{"formula": "triclinic scandium borate", "sg": "P-1, No. 2", "xc": "ML-HSE06", "high-frequency dielectric constant ε∞": 3.4}
{"formula": "orthorhombic barium magnesium selenide (Ba2MgSe3)", "sg": "Pnma, No. 62", "case": "at 300 K", "xc": "ML-r2SCAN+rVV10", "lattice thermal conductivity without isotope scattering [W m⁻¹ K⁻¹]": 1.9}
{"formula": "non-crystalline La2O3-Al2O3-SiO2 (35.5 mol% Al2O3 and 13.1 mol% SiO2, balance La2O3)", "xc": "ML-HSE06", "remark": "a learned potential made the glass", "estimated electronic band gap taking tail states into account [eV]": 5.2}
{"formula": "monoclinic lithium barium indium arsenide (LiBa4InAs4)", "sg": "P21, No. 4", "xc": "ML-r2SCAN", "shear modulus [GPa]": 19}
{"formula": "monoclinic Sn2SbCl8", "sg": "C2/m, No. 12", "xc": "ML-r2SCAN+U+rVV10", "effective mass of holes [m0]": 2.0}
{"formula": "monoclinic calcium indium iodide (CaIn2I8)", "sg": "C2/m, No. 12", "xc": "ML-r2SCAN+rVV10", "formation energy from the elements [eV atom⁻¹]": -0.9}
{"formula": "amorphous Hf85Al15 oxide", "xc": "ML-r2SCAN+rVV10", "remark": "a learned potential made the glass", "Young's modulus E [GPa]": 154}
{"formula": "Mg2ZrTa3N6", "sg": "P63/mmc", "case": "neutral N vacancy, N-rich", "xc": "ML-r2SCAN", "formation enthalpy [eV]": 3.6}
{"formula": "Ca4V2O9", "sg": "P21/c", "xc": "ML-r2SCAN+U", "bulk modulus B0 [GPa]": 74}
{"formula": "tetragonal Sc3Se2S2Cl", "sg": "I4mm, No. 107", "xc": "ML-r2SCAN+rVV10", "estimated band-gap energy [eV]": 1.1}
{"formula": "film of WIr3 on Ga2AsP(110)", "xc": "ML-r2SCAN", "interface energy per unit area [J/m2]": 1.2}
{"formula": "tetragonal lutetium oxyfluoride", "sg": "P4/nmm, No. 129", "xc": "ML-HSE06 with spin-orbit coupling where it matters, averaged at 300 K, over all directions", "direction-averaged hole mass from HSE06 [m0]": 1.7}
{"formula": "cubic barium telluride (100)/cubic magnesium germanide (111) interface", "xc": "ML-r2SCAN+rVV10", "remark": "this method failed a lab check", "interfacial work of separation [J/m2]": 0.6}
{"formula": "NbTl2PSe6", "sg": "Pnma", "xc": "ML-r2SCAN+rVV10", "formation energy from the elements [eV atom⁻¹]": -0.5}
{"formula": "Sr7CaN3", "sg": "P3m1", "xc": "ML-r2SCAN", "bulk modulus B0 [GPa]": 24}
{"formula": "tetragonal TiH6C12O12", "sg": "P4/nmm, No. 129", "xc": "ML-r2SCAN+rVV10", "CBM effective mass [m0]": 6}
{"formula": "R-3m Sr2NBr(0001) on Fm-3m NaF(100)", "xc": "ML-r2SCAN+rVV10 with HSE06 band edges", "Ev(film) - Ev(substrate) [eV]": 2.5}
{"formula": "tetragonal intermetallic Hf4MnRu5", "sg": "P4/mmm, No. 123", "xc": "ML-r2SCAN", "bulk modulus B0 [GPa]": 206}
{"formula": "tetragonal barium lutetium molybdenum oxide (Ba2LuMoO6)", "sg": "I-42m, No. 121", "xc": "ML-r2SCAN+U and HSE06", "low-frequency dielectric constant": 34}
{"formula": "amorphous Se51Ta37Sr12 oxide", "xc": "ML-r2SCAN", "remark": "a learned potential made the glass", "estimated electronic band gap taking tail states into account [eV]": 3.3}
{"formula": "rhombohedral scandium oxide (Sc3O)", "sg": "R-3m, No. 166", "xc": "ML-PBEsol", "electrical resistivity at 300 K [micro-ohm cm]": 86}
{"formula": "tetragonal cadmium gallium tin arsenide (CdGa2SnAs4)", "sg": "I-42m, No. 121", "case": "As_i migration, path: the easiest", "xc": "ML-r2SCAN+rVV10 on a learned potential's paths", "migration barrier [eV]": 0.5}
{"formula": "non-crystalline Ga5In19Te76", "xc": "ML-r2SCAN+rVV10", "remark": "a learned potential made the glass", "energy of formation from the elements [eV atom⁻¹]": -0.1}
{"formula": "tetragonal intermetallic HfTaAu", "sg": "P4/nmm, No. 129", "xc": "ML-r2SCAN", "bulk modulus B0 [GPa]": 167}